crystal  space group  case  theory  remark  ionization energy [eV]
iron disulfide(010)  Pnnm, no. 58  from the bulk band edges  ML-HSE06  -  5.72
AlFeLi2S4(010)  Pc, no. 7  from the bulk band edges  ML-r2SCAN  -  6.47
CS2(331)  Fm-3m, no. 225  from the bulk band edges  ML-HSE06  -  6.48
copper(II) nitrate(110)  Pmc2_1, no. 26  from the bulk band edges  ML-HSE06  -  8.90
SrBiVO5  Pbca  (001) surface, from the bulk band edges  ML-r2SCAN  -  6.63
YBiO3  R-3  (01-12) surface, from the bulk band edges  ML-HSE06  -  5.22
ordered In0.5Al0.5P(11-20)  R3m, no. 160  from the bulk band edges  ML-HSE06  -  5.72
FOPr(101)  P4/nmm, no. 129  from the bulk band edges  ML-r2SCAN  4f levels left out  6.13
Ca2O8Si3(102)  P2_1/c, no. 14  from the bulk band edges  ML-HSE06  -  7.23
Cl6Hg2KTl(100)  C2/c, no. 15  from the bulk band edges  ML-HSE06  -  7.08
La4O12Ti3(010)  Pc, no. 7  from the bulk band edges  ML-r2SCAN  -  6.19
Cu3O19Ta7(100)  P-1, no. 2  from the bulk band edges  ML-r²SCAN+U  -  5.98
ordered Ca3Sb1.5P0.5(10-1)  P2_1/c, no. 14  from the bulk band edges  ML-r²SCAN+rVV10  -  3.68
SrTe  Fm-3m  (110) surface, from the bulk band edges  ML-HSE06  -  4.91
LaBiS3  Pnma  (111) surface, from the bulk band edges  ML-r²SCAN+rVV10  -  5.59
BiPo2Rb(10-11)  R-3m, no. 166  from the bulk band edges  ML-r²SCAN+rVV10  -  4.33
KCN  Pmmn  (101) surface, from the bulk band edges  ML-HSE06  -  7.25
trigonal chromium(III) sulfide(10-10)  -  from the bulk band edges  ML-r2SCAN  -  6.17
germylene(10-10)  P-3m1, no. 164  from the bulk band edges  ML-HSE06  -  5.66
CaLaO14Sr5Ta(001)  C2/c, no. 15  from the bulk band edges  ML-r2SCAN  -  3.85
CaGe2S4  Pnma  (100) surface, from the bulk band edges  ML-r2SCAN  -  5.66
CoSe  F-43m  (100) surface, from the bulk band edges  ML-HSE06  -  6.65
magnesium metavanadate(20-1)  C2/m, no. 12  from the bulk band edges  ML-HSE06  -  10.35
Mn2O14P4Si(131)  C2/c, no. 15  from the bulk band edges  ML-r²SCAN+U  -  7.24